| Compound | Space group | Theory | Result |
|---|---|---|---|
| intermetallic Ta4AlFe18Ru | P-6 | ML-r2SCAN meta-GGA | volume 13 Å³ per atom |
| Ni8Ge2S | C2/m | ML-r2SCAN meta-GGA | lowest plasma frequency 2.6 eV |